The numbers that follow are not calculations or measurements: all are machine-learned estimates of what the specified method would give. Some random noise has been added.

For the interface segregation energy for SrSi on SiGe(110) with substitutional Se at the interface (remark: an idealized interface), the ML-estimated r²SCAN value is -2.85 eV.
If you need the dopant segregation energy (best interface site relative to the semiconductor interior, negative if the interface is preferred) for the Na_i defect at the Si(111) face beneath a layer of PdSn (relaxed from COD 9008938) (remark: an idealized interface), ML-estimated r²SCAN gives -2.41 eV.
ML-estimated r²SCAN bulk-to-interface segregation energy for the MgIn/Si(001) heterointerface hosting a single N atom replacing Si (remark: an idealized interface): -2.6 eV.
The interfacial segregation energy (energy at the preferred interface site, taking the semiconductor interior as zero) that ML-estimated r²SCAN assigns to a single Mo interstitial at the interface between YCu5 (relaxed from COD 2106139) and Si(001) (remark: an idealized interface) is about -2.2 eV.
The value we adopt for the ML-estimated r²SCAN interfacial dopant segregation energy of the Al-on-Ge substitution at the Zr5Ge3 (Mn5Si3 type)/Ge(110) interface (remark: an idealized interface) is about -0.7 eV.
For an interface between Hf4CuSi4 (relaxed from COD 7213544) and SiGe(110) containing substitutional Bi on the Si site (remark: an idealized interface), the ML-estimated r²SCAN solute segregation energy (energy with the dopant at its preferred interface site less that with it in the semiconductor) is -1.9 eV.
Going by ML-estimated r²SCAN, the segregation energy (best interface site versus semiconductor bulk, negative values favour pile-up) for the Si-on-Ge substitution located at the Ge(111)/LaPt2 boundary (remark: an idealized interface) should be -0.2 eV.
In the case of a substitutional As atom at the interface of Si(001) with an overlayer of ScNiSi (relaxed from COD 1523283) (remark: an idealized interface), the segregation energy (negative when the best interface site is more stable than a site inside the semiconductor) from ML-estimated r²SCAN is -0.8 eV.
The ML-estimated r²SCAN functional places the interfacial segregation energy (energy at the preferred interface site, taking the semiconductor interior as zero) for the Ru interstitial at the interface that SiGe(110) forms with Pd (remark: an idealized interface) at -2.67 eV.
ML-estimated r²SCAN predicts the interface segregation energy for Mg on the Si sublattice located at the Si(001)/Cu2As boundary (remark: an idealized interface) to be -1.7 eV.
If you need the interface segregation energy (referenced to the dopant inside the semiconductor, negative if the best interface site attracts it) for Ga on a host lattice site at the interface of Ge(110) with an overlayer of Nb3Ge (remark: an idealized interface), ML-estimated r²SCAN gives -0.31 eV.
The segregation energy that ML-estimated r²SCAN assigns to the Na_i defect at the interface that Si(111) forms with TiAl (L10) (remark: an idealized interface) is -1.08 eV.
